In place of calculations or measurements, all entries below give a machine-learned model's estimate of what the named method would yield. Some random noise has been added.

Based on ML-predicted HSE06, the defect binding energy (pair and separate parts all uncharged, positive means bound) for the Sb-on-Si substitution with the Zr_Si substitutional defect as its nearest neighbour in SiGe, ordered as zinc blende (the real alloy is random) is estimated at about 0.3 eV.
The value we adopt for the ML-predicted HSE06 binding energy (drop in energy from two distant neutral defects to one neutral pair) of the Be-on-Ge substitution next to Cl substituting for Ge in germanium is 1.51 eV.
Method: ML-predicted HSE06; property: pair binding strength (energy by which the neutral pair lies below its separate neutral constituents); structure: a single Zn interstitial and Ag on the Ge sublattice side by side in SiGe, ordered as zinc blende (the real alloy is random); value: 1.7 eV.
The ML-predicted r2SCAN value of the bulk-to-interface segregation energy for Zn at an interstitial site at the interface of Ni2In3 on Si(001) (remark: an idealized interface) is about -2.2 eV.
If you need the neutral-pair binding energy (positive when the pair is more stable than its separate neutral parts) for a single Sc atom replacing Si adjacent to Au on the Ge sublattice in SiGe, ordered as zinc blende (the real alloy is random), ML-predicted HSE06 gives 1.3 eV.
For the interfacial dopant segregation energy of substitutional B at the plane of contact between PtGe2 and Ge(111) (remark: an idealized interface), ML-predicted r2SCAN yields -0.3 eV.
[ML-predicted HSE06] The neutral complex binding energy for a substitutional vanadium atom in the first coordination shell of the C_Si substitutional defect in Si (Fd-3m) is about 1.10 eV.
Turning to Mg on the Ge sublattice as a nearest neighbour of an interstitial vanadium atom in SiGe, ordered as zinc blende (the real alloy is random), the ML-predicted HSE06 binding energy (drop in energy from two distant neutral defects to one neutral pair) amounts to 2.0 eV.
Modelling zinc-blende CdTe containing a single O interstitial and substitutional O on the Te site as nearest neighbours with ML-predicted HSE06, one finds that the pair binding strength (energy by which the neutral pair lies below its separate neutral constituents) is about 0.4 eV.
In ML-predicted r2SCAN, the segregation energy (best interface site versus semiconductor bulk, negative values favour pile-up) associated with the amorphous HfO2/Ge(001) interface with the Te-on-Ge substitution (remark: an idealized interface; a learned potential made the glass) is -0.8 eV.
Note that the ML-predicted HSE06 association energy (energy released on pairing, with all species neutral) for a substitutional Sr atom paired with Sr on a host lattice site at nearest-neighbour distance in germanium is 2.1 eV.
